Properties predicted by machine learning for real and hypothetical materials (not simulated directly)

ML-r²SCAN+rVV10 run on Ir(111)/KCl(110) (remark: this method failed a lab check) finished: work of separation = 0.52 J/m²
ML-r²SCAN+rVV10 run on NiAl(110) on InTaO4(010) (wolframite structure) (remark: this method failed a lab check) finished: work of separation = 1.49 J/m²
ML-r²SCAN+rVV10 run on Pt(111)/LiTaO3(10−10) (remark: this method failed a lab check) finished: work of separation = 1.14 J/m²
ML-r²SCAN+rVV10 run on Ca(001)/RuSi(110) (remark: this method failed a lab check) finished: work of separation = 2.18 J/m²
ML-r²SCAN+rVV10 run on Sn(100)/B-terminated TiB2(0001) (remark: this method failed a lab check) finished: work of separation = 2.27 J/m²
ML-r²SCAN+rVV10 run on Cu3Au(111) on Ni2Si(100) (Co2Si structure) (remark: this method failed a lab check) finished: work of separation = 3.00 J/m²
ML-r²SCAN+rVV10 run on CuPd(110) on C-ended WC(0001) (tungsten carbide structure) (remark: this method failed a lab check) finished: work of separation = 4.64 J/m²
ML-r²SCAN+rVV10 run on Na(110)/CaTiO3(100) (remark: this method failed a lab check) finished: work of separation = 0.86 J/m²
ML-r²SCAN+rVV10 run on Sn(100)/TaB(111) (remark: this method failed a lab check) finished: work of separation = 2.26 J/m²
ML-r²SCAN+rVV10 run on Na(110)/Nb2O5(110) (remark: this method failed a lab check) finished: work of separation = 1.36 J/m²
ML-r²SCAN+rVV10 run on Al(001)/NiGe(111) (remark: this method failed a lab check) finished: work of separation = 2.31 J/m²
ML-r²SCAN+rVV10 run on Nb(110)/Ti2N(111) (remark: this method failed a lab check) finished: work of separation = 3.59 J/m²